Values estimated by a neural network for real and hypothetical materials

## trigonal ZrTe2(0001) deposited on cubic CdSe(110)
ML-r²SCAN+rVV10 results
interface dipole: -0.10 eV